Machine-learning estimates for possibly hypothetical materials (not calculations).

Q: What does ML-r2SCAN give for Mn2SnAu6O12 (Ima2) (at 300 K)?
A: The constant-volume heat capacity is 2.40 MJ/(m³ K).

Q: What does ML-r2SCAN+rVV10 give for C₈H₁₆N₂O₆Zn (P2₁/c)?
A: The estimated Eg (direct) is 4.45 eV.

Task: estimate the ML-r2SCAN result for ThNi₄Si₄ (I4/m).
Answer: interband part of Im ε(ω) at a photon energy of 2 eV 23.6

Q: What does ML-r2SCAN give for Y2Rh4Pt2Si (F-43m)?
A: The interband part of Im ε(ω) at a photon energy of 2 eV is 23.1.

Task: estimate the ML-r2SCAN result for Co₂Re₆OsRh (Immm).
Answer: largest principal value of ωp 5.14 eV

Q: What does ML-r2SCAN give for Ti₃IrC (R-3m)?
A: The elastic stiffness constant C33 is 355 GPa.

Q: What does ML-r2SCAN give for GdAgTi2O6 (Pmn21)?
A: The energy gain of the FM state over the most stable alternative spin configuration is 0 meV per magnetic atom.

Q: What does ML-r2SCAN give for Ca2CuAl3Ga4 (P-4m2)?
A: The interband part of Im ε(ω) at a photon energy of 0.5 eV is 43.0.

Q: What does ML-r2SCAN give for Ni₄Al₃Si (Pca2₁)?
A: The interband part of Im ε(ω) at a photon energy of 1 eV is 21.6.

Task: estimate the ML-r2SCAN result for MgMo₂S₄ (C2/m).
Answer: elastic stiffness constant C11 155 GPa

Task: estimate the ML-r2SCAN with HSE06's shift result for Sn₁₉.₃Ti₈.₃Y₆.₉O₆₅.₅ glass (remark: a learned potential made the glass; this method failed a lab check).
Answer: refractive index at 633 nm 2.094

Q: What does ML-r2SCAN give for Mg9InSn3Au4 (R-3m)?
A: The abs. cross section per particle volume (small sphere in water, 400–700 nm) is 13.8 μm²/μm³.